Compound; Space group; Case; Method; Remark; Result
ordered Ge0.5Sn0.5; No. 216; (210) surface; ML-r2SCAN+rVV10; -; ionization energy 4.6 eV
C12H12Cl3NO2; No. 2; (001) surface, from the bulk band edges; ML-r2SCAN+rVV10; -; ionization energy 5.5 eV
Ca4Zn5P; No. 10; -; ML-r²SCAN; -; formation energy -0.5 eV per atom
β-Mo2N(001)/orthorhombic Sc2Se3(111) interface; -; -; ML-r2SCAN+rVV10 with HSE06 band edges; this method failed a lab check; electron barrier 0.3 eV
Sr6LaPd17; No. 160; -; ML-r²SCAN; -; plasma frequency 2.5 eV
InSbO4 (indium antimonate); No. 14; magnesium-for-indium substitution (Mg_In); ML-r2SCAN with HSE06 band edges; further charges may be stable; transition level above valence band (0/-1) 1.0 eV
Cs8AsP3Br4; No. 166; -; ML-HSE06; -; estimated band gap 1.9 eV
Ho6Mn9Cu3Si4; No. 156; -; ML-r²SCAN; -; formation energy -0.4 eV per atom
La3Al4Ga4; No. 71; (001) surface; ML-r²SCAN; -; work function 3.2 eV
tetragonal Sn(101)/orthorhombic Ge2ON2(110) junction; -; -; ML-r2SCAN+rVV10; this method failed a lab check; work of separation 1.4 J/m²
single-layer PtTe2/Au(110); -; -; ML-r2SCAN+rVV10; -; unrelaxed work of separation 1.1 J/m²
Ce3CuO; No. 221; (111) surface; ML-r2SCAN+rVV10; -; work function 3.2 eV